| Compound | Space group | Method | DOS at E_F [per eV per atom] |
|---|---|---|---|
| Ti₄AlIn₃Au₂₄ | C222 | ML-r2SCAN meta-GGA | 0.401 |
| Sr₃Ag₄In₂ | C2/m | ML-r2SCAN meta-GGA | 0.573 |
| Pt₅RbTe₁₂ | C2/m | ML-r2SCAN+rVV10 | 0.264 |
| Zr₂Al₁₀FeIr₃ | R3m | ML-r2SCAN meta-GGA | 0.291 |
| Ca3Rh2As3 | Cmcm | ML-r2SCAN meta-GGA | 0.476 |
| ZrPdCuSi₂ | I4̄m2 | ML-r2SCAN meta-GGA | 0.258 |
| La₆Al₃₅Ir₂Pt₃Au₄ | C2 | ML-r2SCAN meta-GGA | 0.245 |
| CaMg3Sn8 | R3m | ML-r2SCAN meta-GGA | 0.430 |
| Nb3MoB8 | P6/mmm | ML-r2SCAN meta-GGA | 0.336 |
| Ni6C5 | C2/m | ML-r2SCAN meta-GGA | 0.423 |
| Y3Hf3Sb4As2Au20 | Pmm2 | ML-r2SCAN meta-GGA | 0.304 |
| AlY2PtSn | Imm2 | ML-r2SCAN meta-GGA | 0.497 |
| ZrB₂AsPt₁₃Au₄ | P4/mmm | ML-r2SCAN meta-GGA | 0.388 |
| Nb₆PdB₃ | P1 | ML-r2SCAN meta-GGA | 0.600 |
| LaAg₆Si₂ | P4/mmm | ML-r2SCAN meta-GGA | 0.306 |
| YNi4Ge2 | Pnma | ML-r2SCAN meta-GGA | 0.565 |
| Ba₂RhGa₂ | C2/m | ML-r2SCAN meta-GGA | 0.632 |
| BaMgCoAg | P3̄m1 | ML-r2SCAN meta-GGA | 0.489 |
| AgAu₄Sn | C2 | ML-r2SCAN meta-GGA | 0.286 |
| BaMgPd₂ | R3̄m | ML-r2SCAN meta-GGA | 0.408 |
| Ba5Zn5In | P-6m2 | ML-r2SCAN meta-GGA | 0.662 |
| Sc₄ZnS₂ | Cmcm | ML-r2SCAN meta-GGA | 0.667 |
| HgTl₂Sb | P4/mmm | ML-r2SCAN+rVV10 | 0.417 |
| Ni₂IrSn | Pmmn | ML-r2SCAN meta-GGA | 0.75 |